Estimated by a model fitted to DFT

At the ML-estimated HSE06 level, a complex of substitutional magnesium on the aluminum sublattice and a tantalum atom occupying an aluminum site in alpha-Al2O3 (remark: shallow levels aren't counted) shows a +1/0 thermodynamic level below the CBM of 2.99 eV.

At the estimated HSE06 level, a complex of manganese on the aluminum site and a Zn_Al substitution in wurtzite AlN (remark: shallow levels aren't counted) shows a CBM-referenced depth of ε(+1/0) of 4.5 eV.

At the surrogate HSE06 level, a nearest-neighbor pair of an O interstitial and an extra, interstitial Cr atom in silicon (remark: shallow levels aren't counted) shows a distance of the +1/0 level below the conduction band of 0.01 eV.

At the estimated HSE06 level, P occupying one Zr site next to one Ti atom in place of a host Hf atom in HfZrO4 (Pc) (an ordered alloy) (remark: shallow levels aren't counted) shows a E_C − ε(0/-2) of 1.14 eV.